Estimated by a model fitted to DFT

1. Os(0001) on a Si2N2O(010) (sinoite type) substrate: surrogate r²SCAN+rVV10 (remark: this method failed its lab check) ideal work of separation 2.5 J m-2
2. face-centered cubic Pd(110) on top of monoclinic YTaO4(001): surrogate r²SCAN+rVV10 (remark: this method failed a lab check: work of separation) ideal work of separation 1.3 J m-2
3. P-3m1 Ag2F(10-10) on Cmcm HfGe2(010): surrogate r²SCAN+rVV10 ideal work of separation 2.4 J m-2
4. D88 Ti5Si3(10-11) on top of rhombohedral RbLuSe2(0001): surrogate r²SCAN+rVV10 (remark: this method failed a lab check: work of separation) ideal work of separation 0.5 J m-2
5. orthorhombic perovskite SrRuO3(010) on top of cubic CoGa(110): surrogate r²SCAN+rVV10 ideal work of separation 2.4 J m-2
6. cubic LaSe(100) on top of cubic C(111): surrogate r²SCAN+rVV10 (remark: this method failed a lab check: work of separation) ideal work of separation 3.3 J m-2
7. tetragonal WSi2(001) on top of cubic Si(111): surrogate r²SCAN+rVV10 (remark: this method failed a lab check: work of separation) ideal work of separation 2.9 J m-2
8. cubic FeCo(110) on top of cubic ZrIr3(110): surrogate r²SCAN+rVV10 ideal work of separation 5 J m-2
9. rutile-type RuO2(110) on top of cubic CsH(110): surrogate r²SCAN+rVV10 (remark: this method failed a lab check: work of separation) ideal work of separation 0.9 J m-2
10. Sc(0001) on a SrMoO4(001) (scheelite type) substrate: surrogate r²SCAN+rVV10 (remark: this method failed a lab check: a work of adhesion's change between two substrates) ideal work of separation 2.7 J m-2
11. tetragonal Ni3P(110) on top of NaCl-type HgPo(110): surrogate r²SCAN+rVV10 ideal work of separation 1.7 J m-2
12. rhombohedral Sb(0001) on top of body-centered cubic K(110): surrogate r²SCAN+rVV10 ideal work of separation 0.7 J m-2
13. P63/mmc YSF(0001) on F-43m BAs(111)B: surrogate r²SCAN+rVV10 ideal work of separation 0.4 J m-2
14. Rh(001) on a VSi-terminated V3Si(001) (A15 type) substrate: surrogate r²SCAN+rVV10 (remark: this method has passed no lab check, and failed one on pairs that react) ideal work of separation 5.8 J m-2
15. monoclinic CuAl(11-2) on top of cubic TiN(100): surrogate r²SCAN+rVV10 ideal work of separation 1.4 J m-2
16. orthorhombic RuSb2(110) on top of cubic PbTe(100): surrogate r²SCAN+rVV10 ideal work of separation 0.5 J m-2
17. Ti(0001) on a RuB2(110) (ruthenium diboride type) substrate: surrogate r²SCAN+rVV10 (remark: this method has passed no lab check, and failed one on pairs that react) ideal work of separation 5.2 J m-2
18. cubic LuRh2(100) on top of orthorhombic Pd7Se4(100): surrogate r²SCAN+rVV10 ideal work of separation 3.8 J m-2
19. cubic PrB6(111) on top of rhombohedral MoS2(0001): surrogate r²SCAN+rVV10 (remark: this method failed a lab check: work of separation) ideal work of separation 0.4 J m-2
20. hexagonal Ru(10-11) on top of tetragonal CaMoO4(001): surrogate r²SCAN+rVV10 (remark: this method failed a lab check: work of separation) ideal work of separation 1.5 J m-2
21. cubic BaSnO3(110) on top of rhombohedral RbDyS2(10-14): surrogate r²SCAN+rVV10 ideal work of separation 1 J m-2
22. rhombohedral B13C2(01-12) on top of orthorhombic Bi2TeO6(010): surrogate r²SCAN+rVV10 (remark: this method failed a lab check: work of separation) ideal work of separation 3.9 J m-2
23. TiN(001) on a BaF2(111) (fluorite type) substrate: surrogate r²SCAN+rVV10 (remark: this method failed a lab check: a work of adhesion's change between two substrates) ideal work of separation 0.6 J m-2
24. L12 TmIn3(110) on top of tetragonal Ga2AsP(100) [zincblende (110)]: surrogate r²SCAN+rVV10 (remark: this method failed a lab check: work of separation) ideal work of separation 1.4 J m-2
25. Im-3m Ir3Ge7(110) on P63/mmc V2GaC(0001): surrogate r²SCAN+rVV10 ideal work of separation 4.1 J m-2
26. Fm-3m NbN(100) on R-3m RbHoS2(10-11): surrogate r²SCAN+rVV10 (remark: this method failed a lab check: work of separation) ideal work of separation 0.7 J m-2
27. cubic VH2(111) on top of α-W(111): surrogate r²SCAN+rVV10 ideal work of separation 3.6 J m-2
28. Ru(0001) on an YSi(111) (CrB type) substrate: surrogate r²SCAN+rVV10 (remark: this method has passed no lab check, and failed one on pairs that react) ideal work of separation 3.6 J m-2
29. face-centered cubic Pd(111) on top of rhombohedral BaSiF6(11-20): surrogate r²SCAN+rVV10 (remark: this method failed a lab check: work of separation) ideal work of separation 0.4 J m-2
30. cubic TiC(100) on top of skutterudite IrAs3(100): surrogate r²SCAN+rVV10 (remark: this method failed a lab check: work of separation) ideal work of separation 1.5 J m-2
31. cubic Mo3Ge(110) on top of cubic RuAl(110): surrogate r²SCAN+rVV10 ideal work of separation 4.8 J m-2
32. tetragonal TaO2(100) on top of cubic AcH2(111): surrogate r²SCAN+rVV10 ideal work of separation 1.6 J m-2